film of TiNi2Ga on AlGaAs2(110) / ML-r2SCAN with HSE06 band edges (remark: this method failed a lab check) / φBn 0.7 eV
film of CrB on Ga2AsSb(110) / ML-r2SCAN with HSE06 band edges (remark: this method failed a lab check) / φBn 0.0 eV
film of CaPb3 on In2AsP(001) / ML-r2SCAN with HSE06 band edges (remark: this method failed a lab check) / φBn -0.3 eV
film of NiP3 on H-terminated diamond(111) / ML-r2SCAN with HSE06 band edges (remark: this method failed a lab check) / φBn 4.9 eV
film of W5Si3 on 3C-SiC(110) / ML-r2SCAN with HSE06 band edges (remark: this method failed a lab check) / φBn 0.5 eV
RhGa on Si(110) / ML-r2SCAN with HSE06 band edges (remark: this method failed a lab check) / φBn 0.6 eV
film of Ti5Sn3 on ZnS(001) / ML-r2SCAN with HSE06 band edges (remark: this method failed a lab check) / φBn 1.0 eV
film of Er5Si3 on Si(111), with segregated Ba / ML-r2SCAN with HSE06 band edges (remark: this method failed a lab check; 4f levels left out) / φBn 0.3 eV
Co2B on SiGe(001) / ML-r2SCAN with HSE06 band edges (remark: this method failed a lab check) / φBn 0.7 eV
film of InP3 on Ge(111) / ML-r2SCAN with HSE06 band edges (remark: this method failed a lab check) / φBn 0.5 eV
film of BeCu on InAlAs2(001) / ML-r2SCAN with HSE06 band edges (remark: this method failed a lab check) / φBn 0.6 eV
film of TiSi on ZnO(10-10) / ML-r2SCAN with HSE06 band edges (remark: this method failed a lab check) / φBn -0.2 eV
film of Cu2Sb on 3C-SiC(001) / ML-r2SCAN with HSE06 band edges (remark: this method failed a lab check) / φBn 0.4 eV
film of LaPt2 on InAlAs2(001) / ML-r2SCAN with HSE06 band edges (remark: this method failed a lab check) / φBn 0.3 eV
W5Si3 on H-terminated diamond(001) / ML-r2SCAN with HSE06 band edges (remark: this method failed a lab check) / φBn 4.9 eV
film of Au3Cu on c-BN(110) / ML-r2SCAN with HSE06 band edges (remark: this method failed a lab check) / φBn 2.5 eV
film of Lu5Si3 on InAs(110) / ML-r2SCAN with HSE06 band edges (remark: this method failed a lab check) / φBn -0.5 eV
film of MoSi2 on c-BN(001) / ML-r2SCAN with HSE06 band edges (remark: this method failed a lab check) / φBn 3.0 eV
ZrGa2 on GaN(0001) / ML-r2SCAN with HSE06 band edges (remark: this method failed a lab check) / φBn 0.7 eV
film of AuZn on SiGe(110) / ML-r2SCAN with HSE06 band edges (remark: this method failed a lab check) / φBn 0.9 eV
film of ZrPt3 on BP(110) / ML-r2SCAN with HSE06 band edges (remark: this method failed a lab check) / φBn 1.3 eV
film of La5Si3 on β-Ga2O3(001) / ML-r2SCAN with HSE06 band edges (remark: this method failed a lab check) / φBn -0.1 eV
film of TaRu on H-terminated diamond(111) / ML-r2SCAN with HSE06 band edges (remark: this method failed a lab check) / φBn 4.4 eV
film of YIr on O-terminated diamond(111) / ML-r2SCAN with HSE06 band edges (remark: this method failed a lab check) / φBn 4.6 eV